- GaScTe3 [R3m, no. 160]: ML-r2SCAN meta-GGA max. piezo charge constant d (shear mode) 10.0 pC/N
- P2O5 [Pnma, no. 62], point defect Ti_O, at the chemical potential limit most favorable to the defect: ML-r2SCAN+rVV10 with HSE06 band edges (remark: further charges may be stable) ΔEf(q = +2) with the Fermi energy at the VBM -1.71 eV
- Ba7PtAg3 [Cm, no. 8]: ML-r2SCAN meta-GGA predicted Eg (with SOC) 0.00 eV
- Mn8H7F3O3 [Cc, no. 9]: ML-r2SCAN with spin–orbit coupling VB spin splitting 0.84 meV
- fcc Cu(111)/tetragonal AlInP2(100) [zincblende (110)] stack: ML-r2SCAN+rVV10 interface dipole potential 0.24 eV
- TmAsO4 [I4_1/amd, no. 141]: ML-r2SCAN meta-GGA 33 component of the elastic stiffness tensor in Voigt notation 363 GPa
- C2H12Fe2N2S10P2 [P2_1/c, no. 14]: ML-r2SCAN+U+rVV10 bulk modulus 18 GPa
- bismuth niobium lanthanum oxide glass (Bi0.61Nb0.21La0.18O1.71): ML-r2SCAN+rVV10 (remark: a learned potential made the glass) average bond distance 2.265 Å